Q: What does ML-r2SCAN meta-GGA give for a neutral vacant As site (Va_As) in NiPdAs (space group P-62m) (at the As-rich extreme)?
A: The formation energy is 0.8 eV.

Task: estimate the ML-r2SCAN meta-GGA result for a neutral Er vacancy in Er4Pd7O6 (space group Im-3m) (Er-rich).
Answer: formation energy 7.6 eV

Q: What does ML-r2SCAN meta-GGA give for a neutral vacant F site (Va_F) in LiBeTiF7 (space group R3) (at the F-rich extreme)?
A: The formation energy is 5.2 eV.

Task: estimate the ML-r2SCAN meta-GGA result for a neutral vacant Be site (Va_Be) in Be4SeS3 (space group P3_121) (at the Be-rich extreme).
Answer: formation energy 3.7 eV

Task: estimate the ML-HSE06 hybrid DFT result for a neutral O vacancy in AlTiSiO4(AsO4) (space group P31) (O-rich).
Answer: formation energy 2.5 eV

Q: What does ML-r2SCAN+rVV10 give for a neutral S vacancy in CaZnS2 (space group P63mc) (S-rich)?
A: The formation energy is 3.8 eV.

Task: estimate the ML-r2SCAN meta-GGA result for a neutral W vacancy in WHg2 (space group I4/mmm) (W-rich).
Answer: formation energy 0.8 eV

Q: What does ML-r2SCAN meta-GGA give for a neutral Nb vacancy in SrNb2O4 (space group Pbcm) (Nb-rich)?
A: The formation energy is 3.7 eV.

Q: What does ML-r2SCAN meta-GGA give for a neutral vacant Hf site (Va_Hf) in AsHf2S4 (space group C2/m) (at the Hf-rich extreme)?
A: The formation energy is 5.1 eV.

Task: estimate the ML-r2SCAN meta-GGA result for a neutral vacant P site (Va_P) in Zn2Sn2As3P (space group C2) (at the P-rich extreme).
Answer: formation energy 2.0 eV

Task: estimate the ML-r2SCAN meta-GGA result for a neutral N vacancy in Sr5Ag2N (space group Fmmm) (N-rich).
Answer: formation energy 2.1 eV

Q: What does ML-r2SCAN meta-GGA give for a neutral vacant Zn site (Va_Zn) in GaZnAl (space group P6_3/mmc) (at the Zn-rich extreme)?
A: The formation energy is 0.0 eV.

Q: What does ML-r2SCAN meta-GGA give for a neutral vacant N site (Va_N) in Be2AsN3 (space group Cmc2_1) (at the N-rich extreme)?
A: The formation energy is 2.8 eV.

Task: estimate the ML-r2SCAN meta-GGA result for a neutral vacant Ni site (Va_Ni) in CoNiB (space group Pnma) (at the Ni-rich extreme).
Answer: formation energy 1.7 eV

Q: What does ML-r2SCAN+U give for a neutral vacant Cu site (Va_Cu) in Sr3CuRhO6 (space group R-3c) (at the Cu-rich extreme)?
A: The formation energy is 1.6 eV.

Task: estimate the ML-r2SCAN+rVV10 result for a neutral vacant Te site (Va_Te) in CaAcAgTe3 (space group Pnma) (at the Te-rich extreme).
Answer: formation energy 2.8 eV

Q: What does ML-r2SCAN meta-GGA give for a neutral vacant Lu site (Va_Lu) in lutetium orthovanadate (space group I4_1/a) (at the Lu-rich extreme)?
A: The formation energy is 15.0 eV.

Q: What does ML-r2SCAN meta-GGA give for a neutral vacant O site (Va_O) in low-temperature lithium arsenate (at the O-rich extreme)?
A: The formation energy is 3.4 eV.

Task: estimate the ML-r2SCAN+rVV10 result for a neutral vacant Te site (Va_Te) in La2GaTe (space group P4/mmm) (at the Te-rich extreme).
Answer: formation energy 4.3 eV

Q: What does ML-r2SCAN meta-GGA give for a neutral vacant Zr site (Va_Zr) in ZrSi2N4 (space group Cmcm) (at the Zr-rich extreme)?
A: The formation energy is 9.7 eV.

Task: estimate the ML-r2SCAN+rVV10 result for a neutral Cl vacancy in Y7BaCl12 (space group R-3) (Cl-rich).
Answer: formation energy 4.5 eV

Q: What does ML-r2SCAN meta-GGA give for a neutral Pt vacancy in Ra2CePtO6 (space group P-3m1) (Pt-rich)?
A: The formation energy is 5.2 eV.

Task: estimate the ML-r2SCAN meta-GGA result for a neutral vacant Rh site (Va_Rh) in NbRhSi (space group Pnma) (at the Rh-rich extreme).
Answer: formation energy 3.0 eV

Task: estimate the ML-r2SCAN meta-GGA result for a neutral vacant Y site (Va_Y) in KY2NbO6 (space group C2/m) (at the Y-rich extreme).
Answer: formation energy 13.8 eV